Machine-learning estimates for real and hypothetical materials (not calculations)

ML-r2SCAN predicts that tetragonal CuAl3Sb2Te2 (P-4m2) (absolute temperature 300 K) has a 50% thermal conductivity accumulation frequency of 46 1/cm. ML-r2SCAN gives trigonal Co4TiOs5 (P3m1) a universal anisotropy index A^U of 0.25. ML-r²SCAN + spin-orbit coupling gives monoclinic LiGa2CuSe4 (Cm) a spin-splitting parameter α of the valence band of 0.137 eV Å. ML-r²SCAN+rVV10 gives the LaScO3(001) (orthorhombic perovskite structure)–Tl(0001) interface (remark: this method failed a lab check) a min(W_sep, 2γ_metal) of 0.6 J/m². ML-PBEsol gives Ra10Nb12N21 (P4/nbm) a Young's modulus of 123 GPa. ML-r2SCAN predicts that tetragonal Sr5Pd2Ga (I4/mcm) has a hyperbolic spectral bandwidth Δ(ħω) of 0.00 eV. ML-r²SCANh, of the electrons alone, at long wavelengths predicts that tetragonal Cd2SnGeN4 (I-4) has a RI of 2.6. ML-HSE06 predicts that CuGe2PS2 (I-4m2) has a RI of 3.0. ML-r2SCAN predicts that OMo6 (R-3) has an imaginary part of the dielectric constant due to interband transitions at 1 eV of 49. ML-r²SCAN+U predicts that Ba4Eu3CuSe6S2 (P-421m) has an energy of the lowest non-ferromagnetic order relative to the ferromagnetic state of 0 meV per magnetic atom. ML-r2SCAN gives tetragonal Na2GaH4 (I4/mmm) (absolute temperature 300 K) a lattice thermal conductivity of a polycrystal with 100 nm grains of 2.1 W/m-K. ML-r²SCAN+rVV10 predicts that cubic YTe (Fm-3m) has a mass density of 6.2 g/cm3. ML-r2SCAN predicts that tetragonal Cr4AlZn (P4/mmm) has a ρ0λ product of 53 ×10⁻¹⁶ Ω m². ML-r2SCAN predicts that orthorhombic Sr3CoCPCl2 (Pnma) (absolute temperature 300 K) has a 90% thermal conductivity accumulation frequency of 153 1/cm. ML-HSE06 predicts that hydrogen in an interstitial position (H_i) in tetragonal BaY2O4 (I4_1/a) (remark: further charges may be stable) has a trap depth Ec − Et (+/0) of 1.4 eV. ML-r2SCAN gives a (1 1 2)-oriented surface of tetragonal La2RuIr3Ge4 (P-4m2) an azimuthally averaged tensile surface stress of 1.8 N/m.